Within ML-r²SCAN, YMn2Ge [Pnma] is found to have a plasma frequency ωp of 1.49 eV.
Within ML-r²SCAN, Ta5Al2Ga [Fmmm, #69] is found to have a plasma frequency ωp of 3.31 eV.
Within ML-r²SCAN, ThCo5Si3 [Cmmm] is found to have a plasma frequency ωp of 2.74 eV.
Within ML-r²SCAN, Mg4Mn2In4SbAu5 [P3m1, #156] is found to have a plasma frequency ωp of 4.22 eV.
Within ML-r²SCAN, Ca3RhSn3 [C2/m, #12] is found to have a plasma frequency ωp of 2.87 eV.
Within ML-r²SCAN, Zr2NiCu [P2_1/m, #11] is found to have a plasma frequency ωp of 2.89 eV.
Within ML-r²SCAN, Mg6AgAu3 [P2_1/m, #11] is found to have a plasma frequency ωp of 6.14 eV.
Within ML-r²SCAN, Ca5Al8Ga15 [P-3m1, #164] is found to have a plasma frequency ωp of 4.26 eV.
Within ML-r²SCAN, Pt2GaBi [I4/mmm, #139] is found to have a plasma frequency ωp of 6.36 eV.
Within ML-r²SCAN, KPd2Cu3 [P6/mmm, #191] is found to have a plasma frequency ωp of 4.71 eV.
La2Y3Sr2 [P-4m2, #115] was studied in ML-r²SCAN, where its plasma frequency ωp equals 1.68 eV.
Within an ML model of the bands' velocities (r2SCAN, with PBEsol's spin-orbit correction), Ti8Pb [I4/mmm, #139] is found to have a plasma energy ħω_p (r2SCAN) of 2.11 eV.
Within ML-r²SCAN, Ra3Sb2O7 [I4/mmm] is found to have a plasma frequency ωp of 2.98 eV.
Ir10Y [C2/m, #12] was studied in ML-r²SCAN, where its plasma frequency ωp equals 4.47 eV.
SrHoCo2O5 [P4/mmm, #123] was studied in ML-r2SCAN+U, where its plasma frequency ωp equals 2.28 eV.
Within ML-r²SCAN, Hf4CuAg6Au [P-4m2, #115] is found to have a plasma frequency ωp of 3.33 eV.
Within ML-r²SCAN, Y3Cu2Al3 [Cmcm, #63] is found to have a plasma frequency ωp of 2.90 eV.
Within ML-r²SCAN, Y2Ag5Pt10Rh [Cmmm, #65] is found to have a plasma frequency ωp of 3.86 eV.
YGa2AgPd4 [Pnnm, #58] was studied in ML-r²SCAN, where its plasma frequency ωp equals 4.51 eV.
Within ML-r²SCAN, Ag7Au2Zr2 [C2/m, #12] is found to have a plasma frequency ωp of 3.58 eV.
TaPd5 [Cmmm, #65] was studied in ML-r²SCAN, where its plasma frequency ωp equals 3.86 eV.
Within ML-r²SCAN, Ca2InCu2 [Ibam] is found to have a plasma frequency ωp of 3.89 eV.
TiCo2Pt [P4/mmm] was studied in ML-r²SCAN, where its plasma frequency ωp equals 3.99 eV.
Within ML-r²SCAN, AgBGaS4 [Imma, #74] is found to have a plasma frequency ωp of 2.01 eV.
Pr2CuGa3 [P3m1, #156] was studied in ML-r²SCAN, where its plasma frequency ωp equals 2.22 eV.
Y3Pd2Ge4 [C2/m, #12] was studied in ML-r²SCAN, where its plasma frequency ωp equals 3.12 eV.
Within ML-r²SCAN, Sr6Ag6Sn5Sb4Pd4 [Pm] is found to have a plasma frequency ωp of 3.06 eV.
Ti18V2Ir15Ru [P4/nmm, #129] was studied in ML-r²SCAN, where its plasma frequency ωp equals 3.26 eV.
Within ML-r²SCAN, V2InN [R3m, #160] is found to have a plasma frequency ωp of 2.85 eV.
NbMnRh6 [P4/mmm, #123] was studied in ML-r²SCAN, where its plasma frequency ωp equals 4.69 eV.
Within ML-r²SCAN, La5Sn3Br [P6_3/mcm, #193] is found to have a plasma frequency ωp of 1.31 eV.
WMn12Mg3 [P4/mmm, #123] was studied in ML-r²SCAN, where its plasma frequency ωp equals 2.48 eV.